Neural-network predictions for real and hypothetical materials (not calculations).

* orthorhombic intermetallic Zn2Ni3Pt3 (Pmmm): ML-r²SCAN free-carrier plasma frequency 5.33 eV
* amorphous Si–Ba–Sc–Zn–O (19.4 at.% Si, 15 at.% Ba, 2.8 at.% Sc, 2.4 at.% Zn and 60.4 at.% O): ML-r2SCAN+rVV10 (remark: a learned potential made the glass) elastic modulus 57 GPa
* 2L-Ta5As2Se4: ML-r2SCAN+rVV10 (remark: this method failed a lab check) work of separation W_sep 0.408 J m⁻²
* hexagonal As3 O12 Pb4 Rb1(10-11) surface (P63), from the bulk band edges: ML-HSE06 E_vac − E_VBM 6.52 eV
* amorphous SiO2/HfO2 gate stack with 75% Ba–25% C oxide dipole layer: ML-r²SCAN (remark: a learned potential made the glass; this method failed a lab check; the HfO2 is largely crystalline) shift in threshold voltage -1.288 V
* orthorhombic ordered Zr0.5Ti0.5S2 (Pnma): ML-r2SCAN+rVV10 (remark: without LO-TO splitting) highest Γ-point phonon frequency 400 cm-1
* rhombohedral As5 N2 P5 Sb3 (R3m): an ML model of an optimally tuned hybrid with spin-orbit coupling predicted VBM–CBM gap 0.73 eV
* amorphous Te–Al–O (22.1 at.% Te, 13.5 at.% Al and 64.4 at.% O): ML-r²SCAN (remark: a learned potential made the glass) predicted bandgap with tail states 2.59 eV